{"formula": "Cs2MnCl5", "sg": "P-3", "xc": "ML-r2SCAN+U+rVV10", "m_e* [m_0]": 6}
{"formula": "AgCoMo2O8", "sg": "C2/c, monoclinic", "xc": "ML-r2SCAN+U", "m_e* [m_0]": 5}
{"formula": "Ca2Ga3Si3O12F", "sg": "P21/m, monoclinic", "xc": "ML-r2SCAN, without spin-orbit coupling, over all directions", "m_e* [m_0]": 0.5}
{"formula": "YMo16O44", "sg": "P1, triclinic", "xc": "ML-r2SCAN+U", "m_e* [m_0]": 3}
{"formula": "BaNbVO6", "sg": "Pmc21", "xc": "ML-r2SCAN+rVV10", "m_e* [m_0]": 2.5}
{"formula": "Ba3ThSe7", "sg": "Imm2", "xc": "ML-r2SCAN+rVV10", "m_e* [m_0]": 0.5}
{"formula": "LiCaPO4", "sg": "P63, hexagonal", "xc": "ML-r2SCAN", "m_e* [m_0]": 0.6}
{"formula": "Cs3Sr2Lu4Te2PO18", "sg": "P1, triclinic", "xc": "ML-r2SCAN", "m_e* [m_0]": 0.9}
{"formula": "K2Be3O4", "sg": "P2/c, monoclinic", "xc": "ML-r2SCAN", "m_e* [m_0]": 0.5}
{"formula": "TlAl7Te16O44", "sg": "P1, triclinic", "xc": "ML-r2SCAN", "m_e* [m_0]": 4}
{"formula": "CrTiTaS6", "sg": "P42nm, tetragonal", "xc": "ML-r2SCAN+U", "m_e* [m_0]": 0.8}
{"formula": "Ag3Bi3NpS8", "sg": "R-3m, rhombohedral", "xc": "ML-r2SCAN", "m_e* [m_0]": 4}